Calculated results with some random noise added

cubic Y2O3 [Ia-3, no. 206], Ca_Y–N_O
functional: approximate hybrid DFT (HSE06)
transition level above valence band (+2/+1): 2 eV

GaP [F-43m], Co migration by the interstitial mechanism, zinc-blende, charge +1, unpaired electrons: 2
functional: approximate hybrid DFT (HSE06)
migration barrier (in all three dimensions): 0.78 eV

4H-SiC, Ga_Si–O_C
functional: approximate hybrid DFT (HSE06)
binding energy (positive if they attract) (Ga_Si(-1) + O_C(+2) → Ga_Si–O_C(+1)): 1.74 eV

α-quartz SiO2, Hf_Si–Hf_Si
functional: approximate hybrid DFT (HSE06)
binding energy (positive if they attract) (Fermi level at the valence band's top): 0.22 eV

fluorite CaF2, O_F–O_F
functional: approximate hybrid DFT (HSE06)
transition level below conduction band (0/-2): 3.76 eV

HfO2 [Pca21], Mg on Hf's site next to a vacancy of O
functional: approximate hybrid DFT (HSE06)
remark: the host may rearrange around Mg_Hf–v_O(+2); the host may rearrange around Mg_Hf(0)
binding energy (positive if they attract) (Mg_Hf(0) + v_O(+2) → Mg_Hf–v_O(+2)): 1.31 eV

rhombohedral LaAlO3 [R-3c, no. 167], vanadium diffusing interstitially, 2+ charge state, unpaired electrons: 3
functional: approximate DFT (r2SCAN)
migration barrier (along [1 2 -1]): 0.7 eV

corundum (Al2O3), Ti_Al–Zn_Al
functional: approximate hybrid DFT (HSE06)
binding energy (positive if they attract) (Ti_Al(-1) + Zn_Al(-1) → Ti_Al–Zn_Al(-2)): -0.24 eV

wurtzite GaN [P63mc, no. 186], Ar diffusing interstitially, neutral charge state
functional: approximate DFT (r2SCAN)
migration barrier (within the (0 0 1) plane): 0.56 eV

MgO [Fm-3m, no. 225], B_Mg–Ga_Mg
functional: approximate hybrid DFT (HSE06)
remark: B_Mg–Ga_Mg(-3) has rearranged away from the named sites; the host may rearrange around B_Mg–Ga_Mg(-3); some electrons of B_Mg–Ga_Mg(-3) may be the host's own; some electrons of B_Mg(-2) may be the host's own
binding energy (positive if they attract) (B_Mg(-2) + Ga_Mg(-1) → B_Mg–Ga_Mg(-3)): 1.42 eV

zinc blende InP [F-43m, no. 216], C_P–Zn_In
functional: approximate hybrid DFT (HSE06)
remark: C_P–Zn_In(+3) has rearranged away from the named sites; C_P–Zn_In(+2) can rearrange into a lower defect; the host may rearrange around C_P–Zn_In(+2); at or just beyond a band edge in HSE06
transition level above valence band (+3/+2): -0.03 eV

monoclinic ZrO2 [P21/c, no. 14], Nb_Zr–Vac_Zr
functional: approximate hybrid DFT (HSE06)
transition level above valence band (-3/-4): 4.28 eV

diamond cubic Si, Sn_Si–H_i
functional: approximate hybrid DFT (HSE06)
transition level below conduction band (+1/-1): 0.62 eV

HfZrO4 [Pc, no. 7], C_O–W_Hf, an ordered alloy
functional: approximate hybrid DFT (HSE06)
binding energy (positive if they attract) (C_O(-2) + W_Hf(0) → C_O–W_Hf(-2)): 0.17 eV

HfSiO4 [I41/amd], P on Si's site next to Y on Hf's site
functional: approximate hybrid DFT (HSE06)
transition level above valence band (0/-2): 5.98 eV

Si2N2O [Cmc21, no. 36], H_i–H_i
functional: approximate hybrid DFT (HSE06)
remark: the host may rearrange around H_i–H_i(-2)
transition level above valence band (0/-2): 5.47 eV

A-type La2O3, N_O–Si_La
functional: approximate hybrid DFT (HSE06)
transition level above valence band (+3/+2): 2.48 eV

wurtzite AlN [P63mc, no. 186], B diffusing interstitially, 1- charge state, unpaired electrons: 2
functional: approximate DFT (r2SCAN)
remark: If the spin changes on the way, to 0 unpaired electrons, the barrier in r2SCAN could be as low as 0.70 eV; In HSE06 the form with 0 unpaired electrons is 0.08 eV lower, and its own barrier is 0.64 eV
migration barrier (within the (0 0 1) plane): 1.97 eV

fcc Ag [Fm-3m, no. 225], migration of the Ga_Ag–Vac_Ag pair
functional: approximate DFT (r2SCAN)
migration barrier (in all three dimensions): 0.28 eV

zinc blende ZnSe [F-43m, no. 216], migration of the Ga_Zn–Vac_Zn pair, 1- charge state
functional: approximate DFT (r2SCAN)
migration barrier (in all three dimensions): 2.11 eV

monoclinic Ga2O3, C_O–S_O
functional: approximate hybrid DFT (HSE06)
binding energy (positive if they attract) (Fermi level at the conduction band's bottom): 1.01 eV

bcc Nb [Im-3m, no. 229], migration of the Re_Nb–Vac_Nb pair
functional: approximate DFT (r2SCAN)
migration barrier (in all three dimensions): 2.33 eV

2H-MoS2 [P63/mmc, no. 194], Vac_Mo–H_i
functional: approximate hybrid DFT (HSE06)
transition level below conduction band (0/-1): 0.72 eV

GeO2 [P3121], W migration by the interstitial mechanism, α-quartz, charge +2
functional: approximate DFT (r2SCAN)
remark: r2SCAN's barrier changed by +0.51 eV from the smaller supercell to the larger, so it may not be converged in the cell's size; In r2SCAN a form with the displaced host atom further from the guest, or the host further rearranged, lies up to 0.1 eV below the lowest compact form
migration barrier (along [0 0 1]): 2.11 eV